Crystal, Symmetry, Method, −Re(ε)/Im(ε) at a wavelength of 633 nm
Zr3MgAu3, "Cmcm, no. 63", ML-DFT-r2SCAN, 0.22
CaAl3In2, C2/m, ML-DFT-r2SCAN, 0.46
Ba2ZnIn6Cu5Ag4, "P-3m1, no. 164", ML-DFT-r2SCAN, 0.70
Ca3Ni4In4, "Immm, no. 71", ML-DFT-r2SCAN, 0.44
In4Ir2PdZn, R-3m, ML-DFT-r2SCAN, 0.34
Pd12GeSb3, "P-1, no. 2", ML-DFT-r2SCAN, 0.23
KAgTl2Te4, I4mm, ML-r²SCAN+rVV10, 0.04
Mg2In7NiSn5Rh, "Cmmm, no. 65", ML-DFT-r2SCAN, 0.69
Ca3Sc2FeAg2Pt2, P63/mmc, ML-DFT-r2SCAN, 0.34
CaMgZn2Ga, "I-4m2, no. 119", ML-DFT-r2SCAN, 0.45
Zr6ZnRe3RhAu, "P4/nmm, no. 129", ML-DFT-r2SCAN, 0.03
Mn2AlNi, "P4/mmm, no. 123", ML-DFT-r2SCAN, 0.08
Ca5AgGa2, "I4/mcm, no. 140", ML-DFT-r2SCAN, 0.81
LuCoSn, "P-62m, no. 189", ML-DFT-r2SCAN, 0.00
Cu4Pd3N4, "I4/mmm, no. 139", ML-DFT-r2SCAN, 0.14
Nb14MoIr, "P4/mmm, no. 123", ML-DFT-r2SCAN, 0.26